Machine-learning estimates, not calculations

formula & method & remark & result \\
\hline
NbPd3 (001)/calcium iodide (0001) stack & estimated r²SCAN+rVV10 & this method failed a lab check: work of separation & separation work 0.6 J m⁻² \\
zirconium carbide (100)/manganese aluminum (001) stack & estimated r²SCAN+rVV10 & - & separation work 2.9 J m⁻² \\
YPd3 (111)/iron (110) stack & estimated r²SCAN+rVV10 & - & separation work 3.4 J m⁻² \\
Fm-3m Co2MnSi(110) on Pm-3m KNiF3(100) & estimated r²SCAN+rVV10 & this method failed a lab check: work of separation & separation work 1.1 J m⁻² \\
Ca(001) on VN(110) (rock salt structure) & estimated r²SCAN+rVV10 & this method has passed no lab check, and failed one on pairs that react & ideal work of separation (W_sep) 2.6 J m⁻² \\
MnIr (110)/HgCdTe2 (100) [zincblende (110)] stack & estimated r²SCAN+rVV10 & this method failed a lab check: work of separation & separation work 1.9 J m⁻² \\
niobium monoboride (001)/TaNi2 (112) stack & estimated r²SCAN+rVV10 & - & separation work 5.2 J m⁻² \\
SrAg5 (0001)/Sr4As2O (001) stack & estimated r²SCAN+rVV10 & this method failed a lab check: work of separation & separation work 1 J m⁻² \\
LaZn (100)/VRh3 (100) stack & estimated r²SCAN+rVV10 & - & separation work 4.1 J m⁻² \\
yttrium dodecaboride (110)/neodymium antimonide (100) stack & estimated r²SCAN+rVV10 & - & separation work 1.9 J m⁻² \\
Cu2ZnSiTe4 (110)/gallium antimonide (110) stack & estimated r²SCAN+rVV10 & - & separation work 0.6 J m⁻² \\
zirconium monotelluride (10-11)/Nb3Te4 (10-10) stack & estimated r²SCAN+rVV10 & - & separation work 1.7 J m⁻² \\
trinickel phosphide (110)/cobalt monosilicide (100) stack & estimated r²SCAN+rVV10 & - & separation work 3.3 J m⁻² \\
tantalum (110) coating on diniobium carbide (01−11) & estimated r²SCAN+rVV10 & this method has passed no lab check, and failed one on pairs that react & ideal work of separation (W_sep) 4.4 J m⁻² \\
P63cm YInO3(10-10) on Fdd2 Ba3P4(110) & estimated r²SCAN+rVV10 & - & separation work 1.4 J m⁻² \\
Ti3AlC (100)/lanthanum fluoride selenide (10-14) stack & estimated r²SCAN+rVV10 & this method failed a lab check: work of separation & separation work 1.7 J m⁻² \\
copper indium diselenide (110)/zirconium oxysulfide (110) stack & estimated r²SCAN+rVV10 & - & separation work 1.1 J m⁻² \\
CoPt (100)/magnesium silicon arsenide (101) stack & estimated r²SCAN+rVV10 & this method failed a lab check: work of separation & separation work 2.9 J m⁻² \\
Mg(0001) on NiSi2(110) (fluorite structure) & estimated r²SCAN+rVV10 & this method has passed no lab check, and failed one on pairs that react & ideal work of separation (W_sep) 1.8 J m⁻² \\
osmium (0001) coating on ditungsten carbide (111) & estimated r²SCAN+rVV10 & this method has passed no lab check, and failed one on pairs that react & ideal work of separation (W_sep) 4.4 J m⁻² \\
fcc cobalt (110)/lanthanum niobate (110) stack & estimated r²SCAN+rVV10 & this method failed a lab check: work of separation & separation work 1 J m⁻² \\
neodymium hexaboride (111)/thorium monoselenide (100) stack & estimated r²SCAN+rVV10 & - & separation work 1.5 J m⁻² \\
zirconium (0001) coating on dititanium nitride (101) & estimated r²SCAN+rVV10 & this method has passed no lab check, and failed one on pairs that react & ideal work of separation (W_sep) 3.7 J m⁻² \\
Ti4O5 (001)/ScNi2 (100) stack & estimated r²SCAN+rVV10 & - & separation work 3 J m⁻² \\